Estimates for ideal, clean interfaces

[surrogate r2SCAN+rVV10] R-3m Bi(01-12) on C2/m Ni3Sn4(100): ideal work of separation = 1.69 J/m^2
[surrogate r2SCAN+rVV10] rhombohedral LaAlO3(11-20)/cubic SrO(100) stack: ideal work of separation = 0.85 J/m^2
[surrogate r2SCAN+rVV10] rhombohedral PtTe(0001)/tetragonal Pr2O2Te(101) stack (remark: this method failed a lab check: work of separation): ideal work of separation = 0.59 J/m^2
[surrogate r2SCAN+rVV10] cubic BaSe(100)/cubic CdF2(111) stack: ideal work of separation = 0.59 J/m^2
[surrogate r2SCAN+rVV10] cubic BaSnO3(100)/trigonal La2O2Se(01-11) stack: ideal work of separation = 1.54 J/m^2
[surrogate r2SCAN+rVV10] cubic PtSn2(111)/cubic ZnS(111)B stack (remark: this method failed a lab check: work of separation): ideal work of separation = 0.92 J/m^2
[surrogate r2SCAN+rVV10] Pt3Sn(111)/B-terminated aluminium diboride-type YB2(0001) (remark: this method has passed no lab check, and failed one on pairs that react): ideal work of separation = 4.01 J/m^2
[surrogate r2SCAN+rVV10] Fm-3m AcH2(111) on P3121 GeO2(10-10) (remark: this method failed a lab check: work of separation): ideal work of separation = 3.58 J/m^2